# Values estimated by a neural network for materials that may not exist

We ran ML-r2SCAN on the (11-20) surface of BaPt4P in P-6m2 and found that its electron work function is 3.98 eV. We ran ML-r2SCAN on Al3 Gd1 Pd2 in P6/mmm and found that its ħω_p is 4.88 eV. We ran ML-r2SCAN on Co0.74Zr0.15Ta0.11 amorphous alloy (remark: a learned potential made the glass; the modulus is about 15% above a fully relaxed glass's) and found that its Young's modulus is 142 GPa. We ran ML-r2SCAN on Ca6OsO12 in P2/c and found that its mh* is 7.9 m₀.